Estimates for ideal, clean interfaces

Calculations on P6_3/mcm Sc5Si3(0001) grown on Pnma YCuS2(001) with ML-predicted r2SCAN+rVV10 (remark: this method failed a lab check: work of separation) yield an ideal work of separation of 1.6 J/m^2.
Calculations on P6_3mc CdSe(11-20) grown on I4_1/a SrWO4(112) with ML-predicted r2SCAN+rVV10 yield an ideal work of separation of 0.58 J/m^2.
Calculations on Pm-3m MgPd(110) grown on Pnma NiGe(001) with ML-predicted r2SCAN+rVV10 yield an ideal work of separation of 2.3 J/m^2.
Calculations on P63/mmc Al5C3N(0001) on P-3m1 Nd2O3(0001) with ML-predicted r2SCAN+rVV10 yield an ideal work of separation of 0.99 J/m^2.
With ML-predicted r2SCAN+rVV10, we obtain for P6_3/mcm Zr5Si3(10-10) grown on I4/mcm Cr5B3(101) an ideal work of separation of 4.64 J/m^2.
Calculations on Pm-3m PdCu3(100) on Fm-3m CaS(100) with ML-predicted r2SCAN+rVV10 (remark: this method failed a lab check: work of separation) yield an ideal work of separation of 1.13 J/m^2.
With ML-predicted r2SCAN+rVV10, we obtain for P6_3/mmc AuSn(10-11) grown on P4/mmm CuAu(110) an ideal work of separation of 1.97 J/m^2.
With ML-predicted r2SCAN+rVV10, we obtain for Pm-3m LaSn3(110) grown on Pm-3m LaCd(111) an ideal work of separation of 2.19 J/m^2.
With ML-predicted r2SCAN+rVV10, we obtain for Fm-3m Ni(100) on I-42m Cu2CdGeSe4(001) (remark: this method failed a lab check: work of separation) an ideal work of separation of 2.32 J/m^2.
Calculations on I4/mcm CuAl2(101) on I4/mmm K2HgO2(001) with ML-predicted r2SCAN+rVV10 (remark: this method failed a lab check: work of separation) yield an ideal work of separation of 0.56 J/m^2.
With ML-predicted r2SCAN+rVV10, we obtain for Fm-3m Ir(110) on P4/mmm MnPt(001) an ideal work of separation of 5.34 J/m^2.
With ML-predicted r2SCAN+rVV10, we obtain for I4_1/amd Sn(101) grown on Pm-3m NbRh3(100) an ideal work of separation of 3.65 J/m^2.
Calculations on R-3 Pd20Te7(01-12) grown on Fm-3m Ir(100) with ML-predicted r2SCAN+rVV10 yield an ideal work of separation of 3.51 J/m^2.
Calculations on Pm-3m PaIr3(100) grown on C2/m Al2O3(100) with ML-predicted r2SCAN+rVV10 (remark: this method failed a lab check: work of separation) yield an ideal work of separation of 0.97 J/m^2.
Calculations on P6_3/mmc TiSe(10-10) grown on Fddd BaAu2P4(001) with ML-predicted r2SCAN+rVV10 (remark: this method failed a lab check: work of separation) yield an ideal work of separation of 1.47 J/m^2.
Calculations on Pm-3m TiRe(110) grown on P4/mmm SrNb4O6(001) with ML-predicted r2SCAN+rVV10 yield an ideal work of separation of 1.95 J/m^2.